{"formula": "ZrTa₃Ti₉C₁₀", "sg": "No. 183", "xc": "ML-r2SCAN meta-GGA", "smallest principal Drude plasma energy ħω_p [eV]": 2.23}
{"formula": "Ra₃MgNb₂In₄W₂O₂₁", "sg": "No. 2", "xc": "ML-r²SCAN shifted to the HSE06 gap", "double refraction at long wavelengths": 0.053}
{"formula": "LuSc₅WN₈", "sg": "No. 71", "xc": "ML-r²SCAN shifted to the HSE06 gap", "double refraction at long wavelengths": 0.084}
{"formula": "Y₂Sc₂Te₂IrS₂", "sg": "No. 123", "xc": "ML-r2SCAN meta-GGA", "absorptive part of the interband relative permittivity at 3 eV": 9.5}